# Estimates from a network trained on simulations for possibly hypothetical materials (not first-principles results)

With ML-r2SCAN and r2SCAN+rVV10, we obtain for Rh₃HfF₇ [P1, No. 1] a highest LO frequency of the IR-active modes of 614 cm⁻¹.